Machine-learning estimates, not calculations

Crystal & Functional & Remark & Ideal work of separation [J/m^2] \\
\hline
CrSb (10-10)/Cr2AlC (10-10) & ML-r2SCAN+rVV10 & - & 1.32 \\
Ti (10-11)/NbIr (110) & ML-r2SCAN+rVV10 & - & 5.43 \\
Ca (111) coating on NbO (110) & ML-r2SCAN+rVV10 & this method has passed no lab check, and failed one on pairs that react & 2.38 \\
BaNb7O9 (001)/CaSe (100) & ML-r2SCAN+rVV10 & this method failed a lab check: work of separation & 1.32 \\
LuPd (110)/cubic CdSe (110) & ML-r2SCAN+rVV10 & this method failed a lab check: work of separation & 1.67 \\
P63/mmc TaS2(0001) on I4/mmm Pa(110) & ML-r2SCAN+rVV10 & - & 2.86 \\
HfB12 (100)/cubic LaAlO3 (100) & ML-r2SCAN+rVV10 & this method failed a lab check: work of separation & 2.36 \\
RuAl (110) coating on Ta3N5 (110) & ML-r2SCAN+rVV10 & this method failed its lab check & 2.32 \\